Calculated results with some random noise added

{"formula": "AlN", "case": "interstitial Co atom [0], wurtzite, unpaired electrons: 1", "xc": "approximate HSE06", "remark": "The lowest form's or the saddle's largest moves, in the smaller cell and then in HSE06, add up to over 0.8 Å, so HSE06's value is less sure", "migration barrier (within the (0 0 1) plane) [eV]": 1.09}
{"formula": "wurtzite GaN", "case": "complex of a Mg atom occupying a Ga site and a vacant N site", "xc": "approximate HSE06", "binding energy (positive if they attract) (Mg_Ga(-1) + v_N(+3) → Mg_Ga–v_N(+2)) [eV]": 1.86}
{"formula": "monoclinic HfO2", "case": "Ca atom occupying a Hf site next to a Si atom occupying a Hf site", "xc": "approximate HSE06", "remark": "some electrons of Ca_Hf–Si_Hf(-3) may be the host's own", "-2/-3 level below the conduction band minimum [eV]": 0.59}
{"formula": "diamond cubic Si", "sg": "Fd-3m", "case": "complex of S at a site normally held by Si and a single C atom replacing Si at nearest-neighbour separation", "xc": "approximate HSE06", "binding energy (positive if they attract) (C_Si(0) + S_Si(0) → C_Si–S_Si(0)) [eV]": 1.22}
{"formula": "4H-SiC", "case": "Ti_Si-V_C pair", "xc": "approximate HSE06", "+2/+1 level, VBM-referenced [eV]": 0.84}
{"formula": "Hf0.5Zr0.5O2 in hafnia's polar orthorhombic form, with Hf and Zr in alternate (001) planes", "case": "carbon atom occupying an oxygen site paired with yttrium in place of one zirconium atom", "xc": "approximate HSE06", "complex binding energy for total charge +2 [eV]": 0.49}